ML-r2SCAN+rVV10 predicts that CaSe2S [P2] has an estimated E_gap of 0.8 eV.
ML-r²SCAN gives the (301) surface of NiV8 [I4/mmm] a H adsorption energy (r2SCAN) of -1.1 eV.
ML-r2SCAN+rVV10 gives Sn(100) deposited on Ti-terminated orthorhombic perovskite-structured CaTiO3(010) (remark: this method failed a lab check) a work of separation (WoS) of 0.6 J m⁻².
ML-r²SCAN gives the (021) surface of C15H17Cl2NO [Cc] an ionization energy of 5.5 eV.